Machine-learning estimates, not calculations

formula, space group, case, functional, remark, result
zinc blende SiGe, -, "C–N defect pair (CSi–NGe), ordered alloy structure", ML-predicted HSE06, -, binding energy (positive if they attract) (C_Si(0) + N_Ge(0) → C_Si–N_Ge(0)) 0.37 eV
ZrHfO4, "Pc, monoclinic", "Al–Te defect pair (AlZr–TeO), ordered alloy structure", estimated HSE06, shallow levels aren't counted, transition level above valence band (-1/-3) 5.54 eV
Ge, Fd-3m, "Si migration by the interstitial mechanism, diamond-cubic, charge +2", ML-predicted HSE06, -, migration barrier 1.09 eV
molybdenite (MoS2), "P63/mmc, hexagonal", As–Zn defect pair (AsMo–ZnMo), ML-HSE06, shallow levels aren't counted, transition level above valence band (0/-1) 0.21 eV
monoclinic HfO2, P21/c, La on Hf's site next to interstitial K, ML-predicted HSE06, -, binding energy (positive if they attract) (Fermi level at the host's own trapped hole's level) 0.01 eV
cubic GaAs, -, La–Sn defect pair (LaGa–SnGa), surrogate HSE06, -, binding energy (positive if they attract) (Fermi level at the valence band's top) -0.01 eV
zircon-type HfSiO4, -, Al–vacancy defect pair (AlSi–VHf), ML-HSE06, shallow levels aren't counted, transition level above valence band (+2/+1) 0.32 eV
ZnGaInO4, "P2/m, monoclinic", "Al–Co defect pair (Al_Zn–Co_i), ordered alloy structure", estimated HSE06, shallow levels aren't counted, transition level below conduction band (+3/+2) 1.51 eV
4H-SiC, -, O–K defect pair (O_C–K_i), surrogate HSE06, -, binding energy (positive if they attract) (O_C(0) + K_i(+1) → O_C–K_i(+1)) 1.03 eV
alpha-quartz SiO2, -, Sn–vacancy defect pair (SnSi–VSi), ML-predicted HSE06, shallow levels aren't counted, transition level above valence band (-2/-4) 5.72 eV
rhombohedral LaAlO3, R-3c, Be on La's site next to Hf on La's site, surrogate HSE06, -, binding energy (positive if they attract) (Be_La(-1) + Hf_La(+1) → Be_La–Hf_La(0)) 0.45 eV
C, Fd-3m, Mg on C's site next to interstitial Cl, ML-estimated HSE06, -, binding energy (positive if they attract) (between neutral defects) 4.92 eV
baddeleyite (ZrO2), -, C–Se defect pair (CO–SeO), estimated HSE06, -, binding energy (positive if they attract) (between neutral defects) 1.3 eV
bromellite (BeO), -, Co–N defect pair (Co_i–N_i), surrogate HSE06, -, binding energy (positive if they attract) (Co_i(+2) + N_i(+1) → Co_i–N_i(+3)) -0.98 eV
zinc blende GaP, -, Se–Be defect pair (Se_P–Be_i), ML-estimated HSE06, -, binding energy (positive if they attract) (Se_P(+1) + Be_i(0) → Se_P–Be_i(+1)) 0.27 eV
alpha-Al2O3, "R-3c, rhombohedral", P–Zn defect pair (PO–ZnAl), ML-predicted HSE06, -, binding energy (positive if they attract) (Fermi level at mid-gap) 0.02 eV